All results below come from a machine-learned surrogate that estimates what the named method would give; none is a calculation or measurement. Some random noise has been added.

[ML-predicted r²SCAN+rVV10] The relaxed work of separation (cost per unit area of detaching the film, with the impurity on the more favourable face) for Zn(0001) deposited over 3.6 S atoms per square nanometre on YF3(010) (remark: this method failed a lab check: a work of adhesion's change between two substrates) is 0.27 J/m².
For the N-Au pair (N_Ge–Au_Ge) in zincblende Si0.5Ge0.5 (an ordered alloy), the pair binding energy (neutral pair from neutral constituents, isolated defects minus complex) at the ML-predicted HSE06 level of theory is 1.02 eV.
Within the ML-predicted HSE06 approximation, the pair binding energy for neutral pair from neutral constituents (positive if bound) for a defect pair of the indium vacancy and tellurium at the arsenic position in CuAu-type As2GaIn (an ordered alloy) takes the value 1.16 eV.
[ML-predicted HSE06] The binding energy (positive if they attract) (between neutral defects) for the vacancy-Au pair (v(Zn)–Au(i)) in wurtzite zinc oxide is 3.7 eV.
According to ML-predicted r2SCAN, the dopant segregation energy (best interface site relative to the semiconductor interior, negative if the interface is preferred) for Ta at an interstitial site at an interface site in the Cu/SiGe(110) stack (remark: an idealized interface) equals -2.1 eV.
Checked the ML-predicted r2SCAN impurity-modified work of separation for the Sn(100)/W-terminated W2B(001) interface with 6.5 atoms of B per square nanometre (remark: not checked against measurements) and got about 1.6 J/m².
If ML-predicted HSE06 is used for a substitutional fluorine atom next to a substitutional vanadium atom in Si, the resulting binding energy (neutral defects, > 0 is attractive) is about 2.30 eV.
In the case of Hᵢ–Zrᵢ in hexagonal lanthanum(III) oxide (P3̄m1, #164), the association energy (neutral defects, positive means attraction) from ML-predicted HSE06 is 1.6 eV.
ML-predicted r²SCAN+rVV10 work of separation (relaxed separated slabs minus the joined interface, per unit area, with the impurity on its preferred side) for Au(001) deposited over 6.3e14 Ti atoms per square centimetre on MgO(001) (remark: this method failed a lab check: a work of adhesion's change between two substrates): 1.44 J/m².
For one Au atom in an interstitial position bound to a vacant site bordered by two Se in substitutional positions in diamond-cubic Ge (Fd-3m), the interstitial trapping energy (energy before capture minus energy after, neutral charge states throughout) expected from ML-predicted HSE06 is 3.3 eV.
ML-predicted HSE06 binding energy of the complex (positive = bound) for neutral defects for H on Ge's site next to interstitial Li in zinc-blende SiGe (F-43m, an ordered alloy): 1.42 eV.
If ML-predicted HSE06 is used for Zr_Ge-Fe_i in zinc-blende SiGe (modeled as an ordered alloy), the resulting binding energy (positive if they attract) (between neutral defects) is about 2.0 eV.
The E_b (energy released on pairing) for neutral defects for a Znᵢ-Oᵢ pair in C-type yttrium oxide, according to ML-predicted HSE06, is 4.7 eV.
For a pair made of Ni at the La position and Ni at the La position in hexagonal La2O3 (P-3m1, No. 164), the pair binding energy (neutral pair from neutral constituents, isolated defects minus complex) expected from ML-predicted HSE06 is 0.2 eV.
